Machine-learning estimates:

We ran ML-r2SCAN on a learned potential's paths on O hopping between interstitial positions in cubic potassium niobium oxide (path: the easiest) and found that its migration energy barrier is 0.8 eV.